Read every value below as a machine-learned estimate of what the stated method would give, not as a calculation or measurement. Some random noise has been added.

Property: E_bind (energy cost of separating the pair) for neutral pair from neutral constituents; system: Bi on Si's site next to Pt on Si's site in zinc-blende SiGe (F-43m, an ordered alloy); ML-predicted HSE value: about 1.2 eV.
This section concerns a dopant-vacancy complex of composition SbTe2V in silicon (remark: all defects neutral), whose total cluster binding energy in ML-predicted HSE is 7.49 eV.
With ML-predicted r2SCAN+rVV10, the relaxed separation work for the Al (111)/C49-type HfSi2 (101) boundary decorated with manganese at a dose of 1.1e15 cm^-2 (remark: this method has passed no lab check, and failed one on pairs that react) is about 4.68 J m-2.
Checked the ML-predicted HSE pair binding energy (neutral defects, positive means attraction) for the ruthenium-hydrogen pair (Ruᵢ–H_P) in GaP and got about 3.3 eV.
The ML-predicted HSE result for the complex binding energy (neutral pair from neutral constituents, energy released on pairing) of Ti_i–F_O in zircon-type ZrSiO4 is -0.63 eV.
Based on ML-predicted HSE, the complex binding energy (neutral pair from neutral constituents, > 0 is attractive) for a Si–Mn defect pair (SiSr–MnTi) in tetragonal SrTiO3 is estimated at 3.0 eV.
For the complex binding energy for neutral defects (isolated defects minus complex) of Br on As's site next to interstitial S in cubic BAs (F-43m), ML-predicted HSE yields about 2.3 eV.
The relaxed work of separation (impurity left on the energetically preferred surface) that ML-predicted r²SCAN assigns to Ag (111) on HfO2 (101) (tetragonal zirconia type) with 2/3 ML of chlorine where the two meet (remark: not checked against measurements) is about 0.30 J m-2.
For substitutional arsenic sitting between the ZrSi2 film and the Ge (111) surface (remark: an idealized interface), the ML-predicted r²SCAN dopant segregation energy (best interface site relative to the semiconductor interior, negative if the interface is preferred) is -1.4 eV.
